Machine-learning estimates for real and hypothetical materials (not first-principles results).

ML-r2SCAN+rVV10 gives Sr2Al2SiO7 in P-421m, no. 113 a shear modulus of 57 GPa. ML-r2SCAN+rVV10 predicts that Eu2InAgP2 in C2/m, no. 12 has a shear modulus of 29.5 GPa.